Output of a DFT surrogate for known or invented materials (not simulated directly)

With ML-rev-vdW-DF2, we obtain for Ti₄Mg₂N₃ (#166) an estimated band gap E_g of 0.00 eV.
Calculations on ZrMnNi₂O₆ (#146) with ML-r2SCAN+U yield an estimated band gap E_g of 1.93 eV.
With ML-DFT-r2SCAN, we obtain for TaNi2Pt (Pmn21) an estimated band gap E_g of 0.00 eV.
With ML-DFT-r2SCAN, we obtain for Au₃CaB (#99) an estimated band gap E_g of 0.00 eV.